Properties predicted by machine learning for known or invented materials (not first-principles results):

At the ML-r2SCAN+rVV10 level, Ag(001) on top of Sr-terminated SrVO₃(001) (cubic perovskite type) (remark: this method failed a lab check) shows an interface separation energy of 0.87 J m⁻². According to ML-r2SCAN+rVV10, amorphous Zr54C28Si18 oxynitride with 25% N (remark: a learned potential made the glass) has an energy of formation of -2.66 eV/atom. At the ML-HSE06 level, La2Co3BO9 (Cmcm) shows a high-frequency relative permittivity of 5.20. According to ML-r2SCAN with HSE06's shift, a-Ge₂₈Sb₃₆Te₂₈S₈ (remark: a learned potential made the glass; this method failed a lab check) has a predicted optical band gap E_g from the Tauc plot of 0.34 eV. At the ML-r²SCAN level, the MgZr(213̄0) surface (P6̄m2, #187) shows an E_surf of 1.33 J m⁻². According to ML-r²SCAN, Sc2AsS (P63/mmc) has a K_0 of 97 GPa. At the ML-r²SCAN level, TaV₂Al₄ (I4/mmm, #139) shows a G of 106 GPa. According to ML-r2SCAN+D3, amorphous As23Si18Se59 (remark: a learned potential made the glass) has a ΔE_f of -0.22 eV/atom. At the ML-r²SCAN level, CoSc on an a-ZrO₂ substrate, with 7 O/nm² at the interface (remark: a learned potential made the glass) shows a work of separation with slabs frozen at the interface geometry of 3.78 J m⁻². According to ML-r²SCAN, a dilute Au solute in Rh has a solution enthalpy referenced to the pure solute element of 0.79 eV. According to ML-r2SCAN+rVV10, Ca₄GeCl₃ (P2/c, #13) has an ω_p of 2.80 eV. At the ML-RPBE level, the ScPtZn(010) surface (Pnma, #62) shows a nitrogen adsorption energy calculated with the RPBE functional of -0.56 eV. At the ML-r²SCAN level, WRu₂Pt₄ (C2/m, #12) shows a G of 138 GPa. According to ML-r2SCAN+rVV10, the Os(101̄0)–PdSe₂ monolayer interface has an unrelaxed interfacial cleavage energy of 4.60 J m⁻². According to ML-r²SCAN, a-Si₆₂H₁₆N₂₂ (density 2.564 g/cm³) (remark: a learned potential made the glass) has an ε(0) of 13.9. At the ML-r²SCAN level, the (10-17) surface of AlGe8 (R-3m) shows an adsorption energy E_ads of O at the r2SCAN level of -0.84 eV. According to ML-r²SCAN, Mg₄PtAu₂ (R3m, #160) has an ω_p of 5.47 eV. According to ML-r2SCAN with HSE06 band edges, an Er dopant on a Ca site (Er_Ca) in Ca₂PtSnO₆ (P2₁/c, #14) (remark: further charges may be stable; 4f levels left out) has an E(+/0) - E_VBM of 2.31 eV. At the ML-r2SCAN+rVV10 level, Ba14HfGe7P (Pnn2) shows a direction-averaged coefficient of linear thermal expansion (CLTE) at 300 K of 14.4 10⁻⁶/K. At the ML-r2SCAN+D3 level, a-Ge₉As₁₀Ga₇Se₇₄ (remark: a learned potential made the glass) shows a ΔE_f of -0.12 eV/atom. At the ML-r2SCAN, quasi-harmonic to first order level, Ti₆NbGa₅ (Immm, #71) shows a mean linear thermal expansion coefficient at 300 K from r2SCAN of 9.7 10⁻⁶/K. At the ML-r²SCAN level, La₄PSe₃ (Cmmm, #65) shows an E_f of -2.21 eV/atom. According to ML-r²SCAN, Ba₃Al₂Ge₃ (Cmcm, #63) has a K_0 of 36.3 GPa. According to ML-r2SCAN+rVV10, Fr₃Cs₂K₅Ag₅Sb₅ (P2₁/m, #11) has an effective mass of a hole (m*_h) of 2.40 mₑ. According to ML-r2SCAN+U, LiPdAcF₆ (P312, #149) has an electron band mass of 36 mₑ. At the ML-r²SCAN level, Hf₂Ti₂Te₉ (R3̄m, #166) shows an intrinsic resistivity at 300 K of 98 micro-ohm cm. At the ML-HSE06 level, the TiYO₃(101̄) surface (C2/c, #15) (from the bulk band edges) shows a valence band maximum below the vacuum level of 3.92 eV. At the ML-r²SCAN level, Co₂MnAu₅ (Pbam, #55) shows a predicted band-gap energy of 0.00 eV. At the ML-r2SCAN+rVV10 level, a NbP(001) (I4₁md)/MoP₂(010) (Cmc2₁) junction (remark: this method failed a lab check) shows a work of separation per unit area of 3.56 J m⁻². According to ML-RPBE, the Pd₂NbSn(110) surface (Fm3̄m, #225) has a hydrogen adsorption energy calculated with the RPBE functional of -0.44 eV. According to ML-r2SCAN+rVV10 with HSE06 band edges, the Zn₂SnO₄(100) (Imma) [spinel (110)]/InP(110) (F4̄3m) interface, coincidence cell 3 has a barrier height for holes going from Zn₂SnO₄ to InP of -1.68 eV. At the ML-r2SCAN+rVV10 with HSE06 band edges level, a H interstitial defect (Hᵢ) in CsNb₄Br₁₁ (Pmma, #51) (in the growth that favours it most) (remark: further charges may be stable) shows a formation energy ΔE_f with the Fermi level at the center of the bandgap of 1.12 eV.